Estimated by a model fitted to DFT

[surrogate HSE06] SiC [F-43m], oxygen hopping via vacancies, 3C, on C's site, paired with a vacancy of C, charge -2: long-range migration barrier = 4.25 eV